Approximate values from a learned model for known or invented materials (not simulated directly):

A vacancy on the P sublattice (V_P) in monoclinic ruthenium tetraphosphide (P2₁/c, no. 14) (growth conditions giving the lowest defect formation energy) was studied in ML-r2SCAN with HSE06 band edges (remark: further charges may be stable), where its defect formation energy at mid-gap equals 2.90 eV. Sr2CaAl6O12 (Cmc21) was studied in ML-r²SCAN, where its effective hole mass equals 7.2 m0. tetragonal CuIn₂Pt₈ (P4₂/mmc, no. 131) was studied in ML-r²SCAN, where its estimated band gap Eg equals 0.00 eV. Within ML-r2SCAN+rVV10 with HSE06 band edges, rhombohedral Bi₂Te₃(0001) with a cubic BaMoO₃(100) overlayer (remark: this method failed a lab check) is found to have a Schottky barrier Φn of -0.90 eV.